Ba5Mg7Si2P8O36 (C2/c, no. 15) by ML-r2SCAN meta-GGA → high-frequency dielectric constant ε∞ 2.76
Nb(110) on La2SiO5(−101) (X1 oxyorthosilicate structure) by ML-r2SCAN+rVV10 (remark: this method failed a lab check) → W_sep 1.43 J/m2
Zn2GaF7 (P-1, no. 2) by ML-HSE06 hybrid DFT → high-frequency dielectric constant ε∞ 2.21
Mn2Sb (P4/nmm), (100) surface by ML-r2SCAN meta-GGA → WF 4.15 eV
La2Ru2Ge (C2/c, no. 15) by ML-r2SCAN meta-GGA → K0 94 GPa
Re(0001) on Ni2B(101) (CuAl2 structure) by ML-r2SCAN+rVV10 (remark: this method failed a lab check) → W_sep 4.94 J/m2
amorphous Co65Mo35 by ML-r2SCAN meta-GGA (remark: a learned potential made the glass) → mass density 9.53 g/cm^3
Al2Si2O7 (C2/m, no. 12) by ML-HSE06 hybrid DFT → high-frequency dielectric constant ε∞ 2.80
GaAs0.5625Sb0.4375/In0.5625Al0.4375As on GaAs(001) by ML-HSE06 with spin–orbit coupling (remark: this method failed a lab check) → valence band discontinuity ΔEv (positive if higher in GaAs0.5625Sb0.4375) 0.64 eV
FMg2Ni9(11-20) slab (R-3m, no. 166) by ML-r2SCAN meta-GGA → specific surface energy 1.82 J/m2
ordered CaMg0.6Zn0.4InPt (P1, no. 1) by ML-r2SCAN, quasi-harmonic to first order → r²SCAN orientation-averaged coefficient of linear thermal expansion at 300 K 15.1 ppm/K
glassy S-Te-Ge-Mg (27 at.% Te, 21 at.% Ge and 12 at.% Mg, balance S) by ML-r2SCAN+rVV10 (remark: a learned potential made the glass) → E 24.7 GPa